Estimates, from a fitted model

Columns: ML-estimated mean atomic volume [Å³]; ML-estimated Debye temperature [K]; ML-estimated ΔH_f [eV atom⁻¹]; ML-estimated temperature of fusion [K]; ML-estimated compression modulus [gigapascals]
H8CN3BrO 10.22 277 -0.45 442 14.8
NaMnTe3N3O 21.9 174 -0.15 675 22.6
CaZnY2O5 12.85 483 -3.31 2049 135
Li2MgV4O12 12.61 458 -2.48 1070 57
Na6S10O33 13.71 321 -1.68 607 20.9
S4Co3P6O24 12.48 447 -1.89 923 52
Ho4Si2Te3O7 16.73 305 -2.96 1836 96
CsGaGeO4 (space group Pna21) 17.61 290 -2.16 1394 42.3